These calculated values have been blurred a little, so none is exact

Within approximate hybrid DFT (HSE06), the (N_{O} + N_{O}) complex in baddeleyite (ZrO2) (remark: N_O–N_O(+6) may not be converged) is found to have a transition level above valence band (+6/+4) of 0.9 eV.
The (Vac_{O} + Ga_{Al}) complex in theta-Al2O3 was studied in approximate hybrid DFT (HSE06), where its transition level above valence band (0/-1) equals 6.3 eV.